Rough figures, taken from calculations and perturbed at random.

The value we adopt for the approximate r²SCAN ΔG_seg at grain boundaries of a solid solution of fluorine in tantalum at a temperature of 750 K is -1.28 eV.
Evaluating the hole barrier from La2O2Te into Ba4As2O for the tetragonal La2O2Te (101)/tetragonal Ba4As2O (101) heterojunction with approximate r²SCAN+rVV10 with HSE06 band edges gives about -0.5 eV.
In this work, the dopant energy in bulk Al0.25Ga0.75As relative to bulk GaAs for substitutional Ge on the Al or Ga site at the Al0.25Ga0.75As/GaAs(001) heterointerface (1.56×10¹⁴ per cm²) at the approximate r²SCAN level is about 0.00 eV.
The predicted binding energy for neutral pair from neutral constituents (positive = bound) for a Sc_Mg-Sc_Mg pair in rock-salt magnesium oxide, using approximate HSE, is about 0.39 eV.
